Estimated by a model fitted to DFT

With ML-estimated HSE, we obtain for the H_i–Be_i complex in m-hafnia a binding energy of the complex for Be_i^0 + H_i^1- → (Be_i-H_i)^1- (energy cost of separating the pair) of 0.37 eV.

Calculations on the K_i–Sn_Si complex in 4H-silicon carbide with ML-HSE yield a binding energy of the complex for Sn_Si^0 + K_i^1+ → (Sn_Si-K_i)^1+ (energy cost of separating the pair) of 0.11 eV.